Neural-network predictions for known or invented materials (not simulated directly)

[ML-DFT (r2SCAN)] tetragonal LiIn2Ge2 (space group #122): shear modulus of elasticity = 18 GPa
[ML-DFT (r2SCAN)] monoclinic NaHf5Se8 (space group #10): shear modulus of elasticity = 31 GPa
[ML-DFT (r2SCAN)] monoclinic Ta9V3P4N24 (space group #5): shear modulus of elasticity = 133 GPa
[ML-DFT (r2SCAN)] CsAgCO3 (space group Ibca): shear modulus of elasticity = 11 GPa